ML estimates for possibly hypothetical materials (not first-principles results):

We ran ML-r2SCAN+rVV10 with HSE06 band edges on a scandium-site vacancy in orthorhombic Sc₂SnS₅ (space group Imm2) (remark: further charges may be stable) and found that its trap level Et − Ev (0/−) is 0.90 eV.
When nitrogen at the oxygen position in tetragonal Hf₃GeO₈ (space group I4̄2m) is calculated with ML-HSE06 (remark: further charges may be stable), the trap level Et − Ev (0/−) is 1.86 eV.
When tantalum at the titanium position in rhombohedral TiS₂ (space group R3̄m) is calculated with ML-r2SCAN+rVV10 with HSE06 band edges (remark: further charges may be stable), the trap level Et − Ev (0/−) is 0.70 eV.
When bromine at the oxygen position in tetragonal ZrSiO₄ (space group I4₁/amd) is calculated with ML-HSE06 (remark: further charges may be stable), the trap level Et − Ev (0/−) is 5.73 eV.
We ran ML-r2SCAN+rVV10 with HSE06 band edges on C on Sb's site in SbAsO3 (space group P21/c) (remark: further charges may be stable) and found that its trap level Et − Ev (0/−) is 1.84 eV.
When Fe on Zn's site in K2Zn(H2P2O7)2·2H2O (space group P-1) is calculated with ML-DD-RSH-CAM (remark: further charges may be stable), the trap level Et − Ev (0/−) is 8.30 eV.
When lithium at the magnesium position in cubic MgCd₃Te₄ (space group P4̄3m) is calculated with ML-HSE06 (remark: further charges may be stable), the trap level Et − Ev (0/−) is 0.11 eV.
We ran ML-r2SCAN with HSE06 band edges on niobium at the tungsten position in trigonal Sr₂NiWO₆ (space group P3m1) (remark: further charges may be stable) and found that its trap level Et − Ev (0/−) is 0.80 eV.
We ran ML-r2SCAN with HSE06 band edges on sulfur at the nitrogen position in monoclinic P₃N₅ (space group C2/c) (remark: further charges may be stable) and found that its trap level Et − Ev (0/−) is 3.08 eV.
We ran ML-r2SCAN with HSE06 band edges on a silver antisite on the cadmium site in monoclinic AgCd₂YO₄ (space group C2/c) (remark: further charges may be stable) and found that its trap level Et − Ev (0/−) is 0.97 eV.
When N on O's site in Sc4Si2O7S3 (space group I41/amd) is calculated with ML-r2SCAN with HSE06 band edges (remark: further charges may be stable), the trap level Et − Ev (0/−) is 0.53 eV.
When a calcium-site vacancy in orthorhombic Ca₂La₂Ag₂Se₃S₃ (space group Pmn2₁) is calculated with ML-r2SCAN+rVV10 with HSE06 band edges (remark: further charges may be stable), the trap level Et − Ev (0/−) is 0.22 eV.
When Al on Hf's site in CaBi2HfO6 (space group R3) is calculated with ML-r2SCAN with HSE06 band edges (remark: further charges may be stable), the trap level Et − Ev (0/−) is 1.06 eV.
We ran ML-HSE06 on a silver-site vacancy in tetragonal Cs₂AgAuH₆ (space group I4/mmm) (remark: further charges may be stable) and found that its trap level Et − Ev (0/−) is 1.57 eV.
When nitrogen at the oxygen position in monoclinic Bi₂ZrO₅ (space group P2) is calculated with ML-DD-RSH-CAM (remark: further charges may be stable), the trap level Et − Ev (0/−) is 1.71 eV.
We ran ML-r2SCAN+rVV10 with HSE06 band edges on a cadmium antisite on the indium site in rhombohedral CdIn₄P₄Se (space group R3m) (remark: further charges may be stable) and found that its trap level Et − Ev (0/−) is 0.04 eV.
We ran ML-r2SCAN with HSE06 band edges on P on Cd's site in CdGeP2 (space group I-42d) (remark: further charges may be stable) and found that its trap level Et − Ev (0/−) is 1.11 eV.
We ran ML-HSE06 on nitrogen at the oxygen position in tetragonal YNbO₄ (space group I4₁/a) (remark: further charges may be stable) and found that its trap level Et − Ev (0/−) is 1.93 eV.
When sodium at the molybdenum position in triclinic Y₂₄Cu₇MoO₄₈ (space group P1) is calculated with ML-HSE06 (remark: further charges may be stable), the trap level Et − Ev (0/−) is 0.56 eV.
When Co on Ga's site in InGa2As3 (space group Cc) is calculated with ML-r2SCAN+rVV10 with HSE06 band edges (remark: further charges may be stable), the trap level Et − Ev (0/−) is 0.17 eV.
We ran ML-DD-RSH-CAM on an oxygen-site vacancy in cubic Ca₃Al₂Si₃O₁₂ (space group Ia3̄d) (remark: further charges may be stable) and found that its trap level Et − Ev (0/−) is 8.45 eV.
We ran ML-r2SCAN+rVV10 with HSE06 band edges on H vacancy in C4H6LiN3 (space group I-42d) (remark: further charges may be stable) and found that its trap level Et − Ev (0/−) is 4.03 eV.
When magnesium at the selenium position in orthorhombic Sr₂SiTe₂Se₂ (space group Ama2) is calculated with ML-HSE06 (remark: further charges may be stable), the trap level Et − Ev (0/−) is 1.97 eV.
When cobalt at the aluminum position in titanite-type CaAlSiO₄F is calculated with ML-DD-RSH-CAM (remark: further charges may be stable), the trap level Et − Ev (0/−) is 3.16 eV.
We ran ML-HSE06 on an antimony antisite on the indium site in cubic InGa₃Sb₄ (space group P4̄3m) (remark: further charges may be stable) and found that its trap level Et − Ev (0/−) is 0.96 eV.
We ran ML-r2SCAN with HSE06 band edges on C vacancy in AgCuCdCS4 (space group I-4) (remark: further charges may be stable) and found that its trap level Et − Ev (0/−) is 1.12 eV.
We ran ML-HSE06 on oxygen at the antimony position in monoclinic Ca₆Sb₂AsP (space group P2₁/c) (remark: further charges may be stable) and found that its trap level Et − Ev (0/−) is 1.65 eV.
When Mg on Te's site in Ag6W3O8(TeO3)4 (space group C2/c) is calculated with ML-HSE06 (remark: further charges may be stable), the trap level Et − Ev (0/−) is 0.71 eV.
We ran ML-r2SCAN with HSE06 band edges on phosphorus at the selenium position in monoclinic Cu₂CdSiSe₂S₂ (space group C2) (remark: further charges may be stable) and found that its trap level Et − Ev (0/−) is 0.62 eV.
We ran ML-r2SCAN+rVV10 with HSE06 band edges on lithium at the zinc position in rhombohedral MgZnTeSe (space group R3m) (remark: further charges may be stable) and found that its trap level Et − Ev (0/−) is 0.18 eV.
When tantalum at the aluminum position in orthorhombic InGaAlSb₃ (space group Imm2) is calculated with ML-HSE06 (remark: further charges may be stable), the trap level Et − Ev (0/−) is 0.88 eV.
When niobium at the silicon position in rhombohedral SiC (space group R3m) is calculated with ML-DD-RSH-CAM (remark: further charges may be stable), the trap level Et − Ev (0/−) is 2.93 eV.